Rough figures, taken from calculations and perturbed at random

diamond cubic Si (Fd-3m), nearest-neighbor pair of a F atom at an interstitial site and Au in place of one Si atom
functional: approximate HSE06
transition level below conduction band (0/-1): 0.05 eV